# Estimates from a network trained on simulations for possibly hypothetical materials (not first-principles results)

* trigonal BaBGaO₅ (P3₁21, #152), single Ga ↔ B site swap, charge: 0: ML-DFT-r2SCAN energy cost of swapping two nearby atoms 1.14 eV